Machine-learning estimates, not calculations

rhombohedral LaAlO3, complex of Ga substituting for O and substitutional W on the Al sublattice by ML-HSE06 (remark: shallow levels aren't counted) => +4/+2 transition level relative to the CBM (downward) 3.04 eV
monoclinic ZrO2, magnesium at a zirconium site beside boron in place of one zirconium atom by ML-predicted HSE06 => binding energy (positive if they attract) (B_Zr(-1) + Mg_Zr(-2) → B_Zr–Mg_Zr(-3)) 0.05 eV
CaF2 [Fm-3m], Cl on the F site next to La substituting for Ca by ML-predicted HSE06 (remark: shallow levels aren't counted) => location of ε(+1/0) above the valence band edge 8.84 eV
wurtzite GaN, Sn on the Ga sublattice paired with an interstitial C atom at nearest-neighbour distance by ML-HSE06 => binding energy of the 0 complex 0.63 eV
α-Al2O3, Li on Al's site next to Zn on Al's site by ML-predicted HSE06 => energy released by the reaction Li_Al(-2) + Zn_Al(-1) → Li_Al–Zn_Al(-3) -0.94 eV
anatase TiO2 [I41/amd], 1NN complex of As at a site normally held by Ti with substitutional Hf on the Ti site by surrogate HSE06 (remark: shallow levels aren't counted) => ε(+1/-1) referenced to the valence band edge 3.33 eV
4H-SiC, single S atom replacing C and S at a site normally held by C on neighbouring sites by ML-HSE06 => binding energy (positive if they attract) (S_C(+2) + S_C(+2) → S_C–S_C(+4)) -1.84 eV
wurtzite AlN, Sn_Al-Y_Al pair by ML-HSE06 => binding energy for all-neutral constituents 0.18 eV